Estimated by a model fitted to DFT

formula & method & remark & ideal work of separation [J m-2] \\
\hline
Zr2Si(101) (I4/mcm)/Mg(0001) (P6_3/mmc) stack & ML-estimated r2SCAN+rVV10 & - & 1.91 \\
Cu(001) on TaN-ended Ta2N(11−21) (ε-Fe2N structure) & ML-estimated r2SCAN+rVV10 & this method has passed no lab check, and failed one on pairs that react & 3.36 \\